We used a machine-learned model to estimate what the named method would give for every value below; these are not calculations or measurements. Some random noise has been added.

Modelling a nickel–hafnium defect pair (Ni_Ge–Hf_Ge) in zinc-blende Si0.5Ge0.5 (an ordered alloy) with estimated HSE, one finds that the binding energy (neutral defects, energy released on pairing) is 0.8 eV.
Property: pairing energy (energy cost of separating the pair) for neutral pair from neutral constituents; system: a defect pair of Cr substituting for Ga and a Sc interstitial defect (Cr(Ga)–Sc(i)) in cubic GaAs; estimated HSE value: 0.9 eV.
Turning to a vacant site bordered by four Be in substitutional positions in Ge after capturing an interstitial boron atom, the estimated HSE attachment energy (one extra neutral interstitial joining a neutral cluster, positive if bound) amounts to about 2.10 eV.
Question: For the Ti_i defect held at a vacancy whose nearest neighbours include one In in diamond cubic Si (Fd$\bar{3}$m) (remark: all defects neutral), what is the incremental interstitial binding energy in estimated HSE? Answer: about 2.3 eV.
For a nearest-neighbor La(Si)–Y(Ge) pair in zinc-blende Si0.5Ge0.5 (chemically ordered alloy), the binding energy (positive if they attract) (between neutral defects) expected from estimated HSE is 2.7 eV.
Going by estimated r²SCAN, the interfacial segregation energy (energy at the preferred interface site, taking the semiconductor interior as zero) for an extra oxygen atom between lattice sites placed at the Pt3Pb-on-silicon(100) interface (remark: an idealized interface) should be -0.80 eV.
The estimated r²SCAN functional places the segregation energy (minimum dopant energy over interface sites minus its energy within the semiconductor) for an extra iron atom between lattice sites at the interface between Al0.6Si0.4O1.7 and silicon(100) (remark: an idealized interface; a learned potential made the glass) at about 0.16 eV.
Entry for the $\mathrm{V_{P}}$-$\mathrm{Co_{Ga}}$ associate in gallium monophosphide: estimated HSE binding energy (positive if they attract) (between neutral defects) = about 0.52 eV.
The value we adopt for the estimated r2SCAN+rVV10 relaxed work of adhesion of the cerium(111)/titanium disilicide (111) (C54 type) junction incorporating an amount of chlorine equivalent to 1/4 ML (remark: this method has passed no lab check, and failed one on pairs that react) is 2.68 J/m².
According to estimated HSE, the interstitial trapping energy (energy before capture minus energy after, neutral charge states throughout) for an extra titanium atom between lattice sites trapped by a dopant-vacancy complex of composition Bi4V in Ge equals 0.7 eV.
As for the Cr–Bi complex (CrIn–BiAs) in CuAu-I ordered GaInAs₂ (P-4m2, #115, an ordered alloy), the binding energy (positive if they attract) (between neutral defects) with estimated HSE comes out at about 0.5 eV.
The estimated HSE prediction for the binding energy (isolated defects minus complex) for neutral defects of interstitial Mn next to interstitial Ru in HfSiO4 (I41/amd) is about 0.2 eV.
For reference, the estimated HSE binding energy (positive if they attract) (between neutral defects) for a hafnium dopant on an aluminum site complexed with an antimony dopant on an arsenic site in zinc-blende AlAs (F$\bar{4}$3m) is about 0.5 eV.
